Machine-learning estimates, not calculations

According to ML-estimated HSE06, interstitial Co next to interstitial Si in diamond cubic Si (space group Fd-3m) (remark: shallow levels aren't counted) has a (0/-1) thermodynamic transition level above the valence band edge of 0.95 eV.

According to estimated HSE06, a zinc atom occupying a carbon lattice site complexed with a carbon monovacancy in 4H-silicon carbide (space group #186) (remark: shallow levels aren't counted) has a (+2/+1) thermodynamic transition level above the valence band edge of 0.64 eV.

According to ML-HSE06, a nitrogen atom occupying an oxygen lattice site complexed with fluorine in an interstitial position in rutile germanium dioxide (space group #136) (remark: shallow levels aren't counted) has a (+1/0) thermodynamic transition level above the valence band edge of 1.17 eV.

According to ML-predicted HSE06, Ta on W's site next to Ti on W's site in 2H-WS2 (space group P63/mmc) (remark: shallow levels aren't counted) has a (-2/-3) thermodynamic transition level above the valence band edge of 1.24 eV.

According to ML-predicted HSE06, an arsenic atom occupying a zirconium lattice site complexed with a niobium atom occupying a zirconium lattice site in m-zirconia (remark: shallow levels aren't counted) has a (0/-1) thermodynamic transition level above the valence band edge of 4.03 eV.

According to ML-predicted HSE06, Fe on Al's site next to Nb on Al's site in alpha-Al2O3 (space group R-3c) (remark: shallow levels aren't counted) has a (+2/+1) thermodynamic transition level above the valence band edge of 2.98 eV.

According to ML-HSE06, an aluminum atom occupying a hafnium lattice site complexed with copper in an interstitial position in monoclinic hafnium oxide (remark: shallow levels aren't counted) has a (0/-2) thermodynamic transition level above the valence band edge of 5.15 eV.

At the estimated HSE06 level, a calcium atom occupying a zinc lattice site complexed with chromium in an interstitial position in cubic zinc sulfide (remark: shallow levels aren't counted) shows a (+2/+1) thermodynamic transition level above the valence band edge of 1.04 eV.